Surrogate-model predictions for possibly hypothetical materials.

ZnCu6As4 [P-6m2] by ML-r2SCAN meta-GGA -> slope of ln(magnetic moment) vs. ln(volume) 2.02
SrNi2O3(O2) [Pmmn] by ML-r2SCAN+U -> slope of ln(magnetic moment) vs. ln(volume) 0.52
orthorhombic VMgS$_3$ [Pnma, No. 62] by ML-r2SCAN meta-GGA -> slope of ln(magnetic moment) vs. ln(volume) 0.55
cubic AlRuMnV [F-43m, No. 216] by ML-r2SCAN meta-GGA -> slope of ln(magnetic moment) vs. ln(volume) 2.71